Values estimated by a neural network for known or invented materials (not calculations):

We ran ML-r2SCAN+rVV10 on a-Lu20Sb16Te43S21 (remark: a learned potential made the glass) and found that its modulus of elasticity is 28 GPa.